Estimates for ideal, clean interfaces

face-centered cubic Pt(111)/tetragonal CuMnAs(100) junction by ML-r²SCAN+rVV10 → work of interfacial separation 3.83 J m-2
Pm-3m LaZn(110) on P63/mmc GaS(0001) by ML-r²SCAN+rVV10 (remark: this method failed a lab check: work of separation) → work of interfacial separation 0.8 J m-2
fluorite-type PtIn2(111)/cubic Co2MnSi(110) junction by ML-r²SCAN+rVV10 → work of interfacial separation 2.23 J m-2
I4/mmm Hf3Te2(001) on I41/a SrWO4(001) by ML-r²SCAN+rVV10 (remark: this method failed a lab check: work of separation) → work of interfacial separation 0.42 J m-2